compound & symmetry & theory & remark & result \\
\hline
amorphous Al73B27 oxide & - & ML-r²SCAN+rVV10 & a learned potential made the glass & Young's modulus E 131 GPa \\
magnesium zirconate & Pnma & ML-DFT (r2SCAN) & - & electron effective mass 1.2 m₀ \\
Si$_{0.87}$La$_{0.13}$O$_{x}$N$_{y}$ glass (N/(N+O) = 0.38) & - & ML-DFT (r2SCAN) & a learned potential made the glass & total dielectric constant (electronic + ionic) 8 \\
PtGa2SiSe6 & P31 & ML-DFT (r2SCAN) & - & estimated band gap 1.3 eV \\